Estimates from a network trained on simulations for real and hypothetical materials (not first-principles results):

BaSc2Mn9Ni4 (P4/nmm); ML-r2SCAN; elastic constant (C12) 34 GPa
MgPbF6 (R-3); ML-r2SCAN+U shifted to the HSE06 gap; refractive index at long wavelengths 1.509
Pb2HoSc3O8 (Pn-3m); ML-r2SCAN; longitudinal sound speed 5.37 km/s
CaNbO₂N (Pmc2₁), temp. 300 K; ML-r2SCAN; isochoric heat capacity 2.59 MJ/(m³ K)